Estimated by a model fitted to DFT

film of monoclinic ZrO2 (11-1) on orthorhombic Ag2GeS3 (100) | estimated r²SCAN+rVV10 | ideal work of separation 0.38 J/m2
Fm-3m Cu(100) on Pm-3m ZrRu(100) | estimated r²SCAN+rVV10 | ideal work of separation 3.5 J/m2
film of hexagonal NbAu2 (10-10) on cubic AgBr (100) | estimated r²SCAN+rVV10 (remark: this method failed a lab check: work of separation) | ideal work of separation 2.03 J/m2
film of monoclinic Pt3Si (11-1) on orthorhombic PbO (100) | estimated r²SCAN+rVV10 (remark: this method failed a lab check: work of separation) | ideal work of separation 0.88 J/m2
film of tetragonal Cr5B3 (112) on rhombohedral CaCN2 (11-20) | estimated r²SCAN+rVV10 (remark: this method failed a lab check: work of separation) | ideal work of separation 1.41 J/m2
film of WC-type MoP (0001) on cubic Nb3Pt (100) | estimated r²SCAN+rVV10 | ideal work of separation 5 J/m2
film of cubic HfN (100) on L12 Ni3Si (100) | estimated r²SCAN+rVV10 | ideal work of separation 3.8 J/m2
film of cubic NiAl (111) on cubic LaPb3 (111) | estimated r²SCAN+rVV10 | ideal work of separation 2.21 J/m2
film of cubic ZrIr3 (111) on orthorhombic PbBr2 (001) | estimated r²SCAN+rVV10 (remark: this method failed a lab check: work of separation) | ideal work of separation 1.3 J/m2
Immm Ti3B4(001) on P6/mmm YGa2(10-11) | estimated r²SCAN+rVV10 | ideal work of separation 2.4 J/m2
film of cubic Si (110) on orthorhombic TlF (001) | estimated r²SCAN+rVV10 | ideal work of separation 1.11 J/m2
Im-3m Fe(111) on Fddd RuAl2(001) | estimated r²SCAN+rVV10 (remark: this method failed a lab check: work of separation) | ideal work of separation 3.1 J/m2